Surrogate-model predictions

formula, functional, remark, work of separation [J/m²]
Fd-3m ScNi2(111) on P63/mmc Li3As(0001), ML-r2SCAN+rVV10, this method failed a lab check: work of separation, 1.7
Pb(110) (Fm3̄m) covered by TbAs(100) (Fm3̄m), ML-r2SCAN+rVV10, -, 0.7
TlF₃(010) (Pnma) covered by CuRhO₂(011̄2) (R3̄m), ML-r2SCAN+rVV10, -, 1.5
Ag₂MoO₄(111) (Fd3̄m) covered by Co(111) (Fm3̄m), ML-r2SCAN+rVV10, this method failed a lab check: work of separation, 1.3
LiGa(111) (Fd3̄m) covered by LaB₆(111) (Pm3̄m), ML-r2SCAN+rVV10, -, 1.1
Cu₃Al(100) (Pmmn) covered by Bi₃Se₄(0001) (R3̄m), ML-r2SCAN+rVV10, -, 1
BaZrO₃(110) (Pm3̄m) covered by Th₃P₄(110) (I4̄3d), ML-r2SCAN+rVV10, -, 1.6
NiF₂(100) (P4₂/mnm) covered by NbP(001) (I4₁md), ML-r2SCAN+rVV10, this method failed a lab check: work of separation, 1.3
P-3m1 Ba5Nb4O15(0001) on P63/mmc LiNbO2(0001), ML-r2SCAN+rVV10, -, 2
YIr₂(110) (Fd3̄m) covered by Zr₂Ni(101) (I4/mcm), ML-r2SCAN+rVV10, -, 4.8
LiOH(001) (P4/nmm) covered by Sr₃SiO(010) (Pnma), ML-r2SCAN+rVV10, -, 0.7
Pm-3m KMgF3(100) on F-43m BeTe(100), ML-r2SCAN+rVV10, -, 1.1